Estimated by a model fitted to DFT

1. Mo5Si3(110) on top of Pt2Si(101): ML-predicted r2SCAN+rVV10 work of separation 3.47 J/m²
2. CrB(111) on top of Nb3B2(110): ML-predicted r2SCAN+rVV10 work of separation 4.77 J/m²
3. Pb(111) on top of Ir(111): ML-predicted r2SCAN+rVV10 work of separation 2.96 J/m²
4. TiIr3(110) on top of CuInS2(110): ML-predicted r2SCAN+rVV10 (remark: this method failed a lab check: work of separation) work of separation 2.85 J/m²
5. P42/mnm IrO2(100) on I-4 Ni3P(110): ML-predicted r2SCAN+rVV10 work of separation 2.15 J/m²
6. TbHg(110) on top of LaMg3(111): ML-predicted r2SCAN+rVV10 work of separation 1.89 J/m²
7. InGaSb2(100) [zincblende (110)] on top of tetragonal GeO2(110): ML-predicted r2SCAN+rVV10 work of separation 0.85 J/m²
8. tetragonal YSi2(001) on top of SrHCl(001): ML-predicted r2SCAN+rVV10 (remark: this method failed a lab check: work of separation) work of separation 0.55 J/m²
9. SrSnO3(010) on top of BaZrO3(100): ML-predicted r2SCAN+rVV10 work of separation 3.05 J/m²
10. Ga(001) on top of GaSb(111)A: ML-predicted r2SCAN+rVV10 (remark: this method failed a lab check: work of separation) work of separation 1.08 J/m²
11. P63/mmc Ti2AlC(0001) on P63/mmc Ru(10-10): ML-predicted r2SCAN+rVV10 work of separation 5.8 J/m²
12. ZnSnP2(110) on top of NaCl(100): ML-predicted r2SCAN+rVV10 work of separation 0.33 J/m²